Estimated by a model fitted to DFT

beta-Ga2O3, nearest-neighbor Mn_Ga–Sr_Ga pair by estimated hybrid DFT (HSE06) -> pair binding energy (Mn_Ga (q = +1) + Sr_Ga (q = -1) → (Mn_Ga-Sr_Ga) (q = 0), positive = bound) 0.62 eV
diamond cubic Si, nearest-neighbor As_Si–Mn_i pair by estimated hybrid DFT (HSE06) -> pair binding energy (As_Si (q = +1) + Mn_i (q = +1) → (As_Si-Mn_i) (q = +2), positive = bound) -0.3 eV
GeO2 (P42/mnm), C migration by the vacancy mechanism, rutile, on O's site, paired with a vacancy of O, charge 0 by surrogate DFT (r2SCAN) -> migration barrier 2.8 eV
zinc-blende ZnSe, nearest-neighbor Be_Zn–H_i pair by estimated hybrid DFT (HSE06) -> pair binding energy (p-type limit, E_F = E_v, positive = bound) 0.39 eV